These calculated values have been blurred a little, so none is exact

| Compound | Space group | Case | Theory | Remark | Result |
|---|---|---|---|---|---|
| polar orthorhombic HfO2 | Pca21 | substitutional Ti on the Hf site with the V_O defect as its nearest neighbour | approximate HSE06 | - | binding energy of the neutral pair 0.52 eV |
| Hf0.5Zr0.5O2 in hafnia's polar orthorhombic form, with Hf and Zr in alternate (001) planes | - | substitutional La on the Zr site and a single C atom replacing O on neighbouring sites | approximate HSE06 | - | transition level above valence band (-1/-3) 3.62 eV |
| zinc-blende ZnTe | - | Cl occupying one Te site with one Cl atom in place of a host Te atom as its nearest neighbour | approximate HSE06 | the host may rearrange around Cl_Te–Cl_Te(0); the host may rearrange around Cl_Te–Cl_Te(-2) | 0/-2 level, VBM-referenced 2.14 eV |
| bcc W | - | mobile interstitial B | approximate r2SCAN | - | migration enthalpy (in all three dimensions) 1.74 eV |
| orthorhombic Si2N2O | - | Si vacancy | approximate HSE06 | the host may rearrange around v_Si(-2); v_Si(-3) may not be converged; v_Si can rearrange into a lower defect | E(-2/-3) − E_VBM 3.59 eV |
| θ-Al2O3 | - | nearest-neighbour configuration of the F_O substitutional defect and Hf occupying one Al site | approximate HSE06 | - | 0/-1 charge-state transition energy above the VBM 4.92 eV |
| monoclinic ZrO2 | P21/c | Al on Zr's site next to Sr on Zr's site | approximate HSE06 | the host may rearrange around Al_Zr–Sr_Zr(-1); the host may rearrange around Sr_Zr(0) | binding energy for Al_Zr(-1) + Sr_Zr(0) → Al_Zr–Sr_Zr(-1) 1.86 eV |
| wurtzite GaN | P63mc | complex of interstitial F and Al occupying one Ga site at nearest-neighbour separation | approximate HSE06 | Al_Ga–F_i can rearrange into a lower defect | charge transition level (+1/-1) below the conduction band minimum 2.58 eV |
| Si-I | - | Al_Si-S_Si complex | approximate HSE06 | - | transition level above valence band (+1/0) 0.49 eV |
| bixbyite In2O3 | - | Sn at a site normally held by In directly beside the F_i defect | approximate HSE06 | Sn_In–F_i(+1) is lower with its parts further apart | position of the +1/0 level above the VBM 0.37 eV |
| β-Ga2O3 | - | substitutional Al on the Ga sublattice next to Ca in place of one Ga atom | approximate HSE06 | - | energy released by the reaction Al_Ga(0) + Ca_Ga(+1) → Al_Ga–Ca_Ga(+1) -0.04 eV |
| 4H-SiC | - | complex of interstitial H and H at an interstitial site at nearest-neighbour separation | approximate HSE06 | - | reaction energy gain for H_i(-1) + H_i(+1) → H_i–H_i(0) 1.66 eV |
| cubic BN | - | S occupying one N site immediately neighbouring substitutional Si on the B site | approximate HSE06 | - | pair binding energy for a Fermi level at the conduction band's bottom 0.38 eV |
| BAs | F-43m | hafnium migration by the interstitial mechanism, zinc-blende, charge 0 | approximate HSE06 | - | energy barrier for diffusion (excluding formation) (in all three dimensions) 1.81 eV |
| α-SnO | P4/nmm | complex of indium replacing a tin atom and an Y_Sn substitution | approximate HSE06 | - | complex binding energy with E_F at mid-gap 0.53 eV |
| wurtzite AlN | - | Ti_Al-Zr_Al complex | approximate HSE06 | - | binding energy (positive if they attract) (Ti_Al(0) + Zr_Al(0) → Ti_Al–Zr_Al(0)) 0.75 eV |